None of the values below was calculated or measured; each is a machine-learned estimate of what the named method would yield. Some random noise has been added.

The work of separation (relaxed separated slabs minus the joined interface, per unit area, with the impurity on its preferred side) obtained with ML-r2SCAN for the interface between AgMg(110) and TiSi-ended Mn5Si3-type Ti5Si3(10-11) containing 9.0 atoms of F per square nanometre (remark: not checked against measurements) is 1.2 J/m².
Our ML-r2SCAN estimate of the relaxed work of separation (impurity left on the energetically preferred surface) for an interface holding 1.3e15 atoms/cm² of Cl between TiAl(101) and TaN-ended Ta2N(11-21) (ε-Fe2N structure) (remark: not checked against measurements) is 1.1 J/m2.
ML-r2SCAN+rVV10 puts the relaxed separation energy per unit area for a layer of Co(0001) on a substrate of rutile-type TiO2(100) with 8.6 atoms of O per square nanometre sandwiched between them (remark: this method failed a lab check: a work of adhesion's change between two substrates) at 0.28 J/m².
For the interface between Na(110) and baddeleyite-type ZrO2(111) containing an amount of N equivalent to 1.38 ML (remark: this method failed a lab check: a work of adhesion's change between two substrates), the work of separation expected from ML-r2SCAN+rVV10 is 0.3 J/m².
